Output of a DFT surrogate for known or invented materials (not calculations)

## LaBi7S12 (#11)
ML-r2SCAN+rVV10 results
electron band mass: 0.44 m_0

## CsNa7S8 (R3m)
ML-r2SCAN+rVV10 results
estimated electronic band gap: 1.57 eV

## Ag4Sb2Bi2S3 (R-3m)
ML-r2SCAN+D4 results
estimated electronic band gap: 0.00 eV

## monolayer SnSe2 supported on TiC (100)
ML-r2SCAN+rVV10 with HSE06 band edges results
remark: this method failed a lab check
n-SBH: 0.08 eV

## SrAgSb (Pnma), (001) surface, from the bulk band edges
ML-DFT-HSE06 results
IP: 2.93 eV

## Mg3ScN3 (P63/m), (21-30) surface
ML-DFT-r2SCAN results
γ_surf: 1.41 J/m2

## ScMgAl2 (#194)
ML-DFT-r2SCAN results
estimated electronic band gap: 0.00 eV

## PtSiO4 (#63)
ML-DFT-r2SCAN results
static dielectric constant κ: 8.0

## Rb3BrCl2 (#71), (0 5 1) face
ML-r2SCAN+rVV10 results
γ_surf: 0.23 J/m2

## ZrGa4B (#156), (0001) face
ML-DFT-r2SCAN results
electron work function: 4.42 eV

## MnO2 (101) [P42/mnm]/BaO2 (001) [I4/mmm] heterojunction
ML-r2SCAN+rVV10 with HSE06 band edges results
hole barrier from MnO2 into BaO2: -0.60 eV

## Sn in the Au matrix (T = 600 K)
ML-DFT-r2SCAN results
GB segregation free energy: -0.33 eV

## LaNi2Sb2 (#12)
ML-DFT-r2SCAN results
estimated electronic band gap: 0.00 eV

## TiCo4Zn3 (#139)
ML-DFT-r2SCAN results
bulk elastic modulus: 145 GPa

## Ca2RuIr3Sn4 (#115)
ML-DFT-r2SCAN results
E_form: -0.44 eV atom⁻¹

## Mn3Nb2V9Cu6S28 (P1)
ML-DFT-r2SCAN results
E_form: -0.97 eV atom⁻¹